Estimated by a model fitted to DFT

According to surrogate r2SCAN+rVV10, a ZrTe2(0001)/CsPbCl3(100) junction (remark: this method failed a lab check: work of separation) has an ideal work of separation of 0.25 J m⁻².